Estimates from a network trained on simulations for known or invented materials (not calculations).

| Compound | Theory | Remark | Valence band offset ΔEv (positive if lower in SrZrO3) [eV] |
|---|---|---|---|
| LaxBi1−xScO3 (x = 0.5)/SrZrO3 interface grown on La0.5Y0.5ScO3(001) | an ML model of a dielectric-dependent hybrid with spin–orbit coupling | this method failed a lab check | 1.26 |